ML-RPBE gives the (11-26) surface of CaRh4B (space group P6/mmm) a DFT (RPBE) adsorption energy for H* of -0.72 eV.

ML-r²SCAN predicts that a film of BePd on AlGaN₂ (0001̄) has an interfacial energy per unit area (γ_int) of 0.67 J m⁻².